Machine-learning estimates for materials that may not exist (not first-principles results)

crystal & space group & system & method & remark & VBM depth below vacuum [eV] \\
\hline
Ag$_2$ZnTi$_2$Se$_6$ & C2/m, no. 12 & (010) surface plane, from the bulk band edges & ML-HSE & - & 5.73 \\
Ba$_3$Sr$_2$Ta$_4$O$_{15}$ & P$\bar{3}$m1, no. 164 & (01$\bar{1}$1) surface plane, from the bulk band edges & ML-HSE & - & 5.94 \\
Sr$_3$SnS$_5$ & Pnma, no. 62 & (010) surface plane, from the bulk band edges & ML-HSE & - & 4.41 \\
CaBiNaSe$_3$ & P2$_1$/m, no. 11 & (100) surface plane, from the bulk band edges & ML-r²SCAN+rVV10 & - & 5.00 \\
Nd2Se2O & P21/m & (001) surface, from the bulk band edges & ML-r²SCAN+rVV10 & 4f levels left out & 5.95 \\
KSc$_3$Cr$_3$GeF$_{18}$ & P1, no. 1 & (111) surface plane, from the bulk band edges & ML-r²SCAN+U & - & 4.78 \\
ZnSnF4 & P-1 & (101) surface, from the bulk band edges & ML-HSE & - & 6.87 \\
CdBeS2 & I-42d & (101) surface, from the bulk band edges & ML-r²SCAN+rVV10 & - & 6.50 \\
K$_3$La$_2$(BO$_3$)$_3$ & Amm2, no. 38 & (010) surface plane, from the bulk band edges & ML-HSE & - & 4.91 \\
CsSn3Te3O6F13 & R-3 & (10-11) surface, from the bulk band edges & ML-HSE & - & 8.45 \\
MgNiTiO(PO$_4$)$_2$ & Pnma, no. 62 & (101) surface plane, from the bulk band edges & ML-r²SCAN+U & - & 7.56 \\
MnSn$_2$SO$_8$ & P1, no. 1 & (001) surface plane, from the bulk band edges & ML-r²SCAN+U & - & 6.93 \\
α-dibismuth trimolybdenum dodecaoxide & - & (001) surface plane, from the bulk band edges & ML-r²SCAN & - & 7.71 \\
Er$_2$SiO$_4$S & P3m1, no. 156 & (0001) surface plane, from the bulk band edges & ML-HSE & 4f levels left out & 6.76 \\
Ba$_4$Sr$_2$Sb$_2$Te$_3$ & P321, no. 150 & (11$\bar{2}$1) surface plane, from the bulk band edges & ML-r²SCAN & - & 3.66 \\
BaP$_2$ & P2$_1$/c, no. 14 & (10$\bar{2}$) surface plane, from the bulk band edges & ML-r²SCAN & - & 3.26 \\
Sr3ZnRu2O9 & P63/mmc & (0001) surface, from the bulk band edges & ML-HSE & - & 5.78 \\
Sb2S3 & P21/c & (010) surface, from the bulk band edges & ML-r²SCAN+rVV10 & - & 5.84 \\
AgTiO(TaO$_4$) & C2/c, no. 15 & (100) surface plane, from the bulk band edges & ML-r²SCAN & - & 6.24 \\
monoclinic RuRa2F8 (110) surface & C2/m, No. 12 & from the bulk band edges & ML-HSE & - & 6.53 \\
MnO$_2$ (manganese dioxide) & P4$_2$/mnm, no. 136 & (100) surface plane, from the bulk band edges & ML-r²SCAN+U & - & 7.91 \\
C$_{30}$H$_{28}$Co$_2$Bi$_6$O$_{10}$ & P$\bar{1}$, no. 2 & (001) surface plane, from the bulk band edges & ML-r²SCAN+rVV10 & - & 4.80 \\
In6MoO12 & R-3 & (10-11) surface, from the bulk band edges & ML-r²SCAN & - & 7.40 \\
Cs2CdSnSe4 & C2/c & (11-2) surface, from the bulk band edges & ML-HSE & - & 5.28 \\